Machine-learning estimates, not calculations

With surrogate r2SCAN+rVV10, we obtain for Ca (110) on top of Ca₂SnO₄ (101) (remark: this method failed a lab check: work of separation) a work of separation of 1.9 J/m².
Calculations on K₃Sb (0001) on top of HfS₂ (0001) with surrogate r2SCAN+rVV10 yield a work of separation of 0.5 J/m².
Calculations on cubic C (111) on top of PbSe (100) with surrogate r2SCAN+rVV10 yield a work of separation of 2.2 J/m².
With surrogate r2SCAN+rVV10, we obtain for the LaGaO₃ (100)–Ca (001) interface (remark: this method failed a lab check: a work of adhesion's change between two substrates) a work of separation of 2.2 J/m².
With surrogate r2SCAN+rVV10, we obtain for ZrMo₂ (100) on top of triclinic HfZrO₄ (001) [baddeleyite (001)] (remark: this method failed a lab check: work of separation) a work of separation of 2.7 J/m².
With surrogate r2SCAN+rVV10, we obtain for P63/mmc Ho(0001) on I4/mcm Hf2Si(211) a work of separation of 2.9 J/m².
Calculations on HfMo₂ (110) on top of ThNi₂ (10-10) with surrogate r2SCAN+rVV10 yield a work of separation of 4.9 J/m².
Calculations on the Al-ended Ti₃AlC₂ (0001)–Ru (0001) interface with surrogate r2SCAN+rVV10 (remark: this method has passed no lab check, and failed one on pairs that react) yield a work of separation of 4.5 J/m².
Calculations on HfO₂ (010) [Pbca] on top of Ag₂BaSnSe₄ (001) with surrogate r2SCAN+rVV10 yield a work of separation of 1.2 J/m².
With surrogate r2SCAN+rVV10, we obtain for YSF (0001) on top of HgF₂ (111) a work of separation of 1.1 J/m².
Calculations on Co₂FeAl (110) on top of CoGe₂ (110) with surrogate r2SCAN+rVV10 yield a work of separation of 3.4 J/m².
With surrogate r2SCAN+rVV10, we obtain for Bi₂Ir₂O₇ (111) on top of Er₂O₂Se (0001) (remark: this method failed a lab check: work of separation) a work of separation of 2.2 J/m².